{"formula": "triclinic Cd7Fe8O18PbRa2", "sg": "P-1, triclinic", "xc": "ML-DD-RSH-CAM with spin-orbit coupling", "estimated band gap [eV]": 1.99}